# Machine-learning estimates for possibly hypothetical materials (not calculations)

Calculations on cubic AgUF6 (Fm-3m) with ML-r2SCAN+U yield an estimated electronic band gap of 2.22 eV.

Calculations on ScTa7Mn8P8 (Pm) with ML-r2SCAN meta-GGA yield an estimated electronic band gap of 0.00 eV.

Calculations on orthorhombic La3BiS6 (Cmc21) with ML-r2SCAN+rVV10 yield an estimated electronic band gap of 1.91 eV.

Calculations on orthorhombic Ba24La3Ga4Ge6C (Cmcm) with ML-r2SCAN meta-GGA yield an estimated electronic band gap of 0.00 eV.

Calculations on triclinic Ag2Br13 (P-1) with ML-r2SCAN+rVV10 yield an estimated electronic band gap of 0.00 eV.

With ML-r2SCAN meta-GGA, we obtain for tetragonal Sr2Pt4In3As (P-4m2) an estimated electronic band gap of 0.00 eV.

With ML-r2SCAN meta-GGA, we obtain for triclinic Ba4RhZn (P-1) an estimated electronic band gap of 0.00 eV.

With ML-r2SCAN meta-GGA, we obtain for cubic LiZrPdAl (F-43m) an estimated electronic band gap of 0.91 eV.

With ML-r2SCAN+rVV10, we obtain for SbH3TeO4F6 (P-1) an estimated electronic band gap of 4.55 eV.

Calculations on monoclinic BiV3O8 (P2/m) with ML-r2SCAN+U yield an estimated electronic band gap of 0.73 eV.

Calculations on tetragonal CaIrPd5 (P4/mmm) with ML-r2SCAN meta-GGA yield an estimated electronic band gap of 0.00 eV.

With ML-r2SCAN meta-GGA, we obtain for tetragonal Tb3Pt4Zn4 (P42/nmc) (remark: 4f levels left out) an estimated electronic band gap of 0.00 eV.

With ML-r2SCAN meta-GGA, we obtain for V5Ru6In (Immm) an estimated electronic band gap of 0.00 eV.

Calculations on monoclinic La3Mg7Ag4 (C2/m) with ML-r2SCAN meta-GGA yield an estimated electronic band gap of 0.00 eV.

With ML-r2SCAN+U, we obtain for monoclinic LaMo2O6 (Pc) an estimated electronic band gap of 1.02 eV.

Calculations on tetragonal Ru4BeAu3 (I4/mmm) with ML-r2SCAN meta-GGA yield an estimated electronic band gap of 0.00 eV.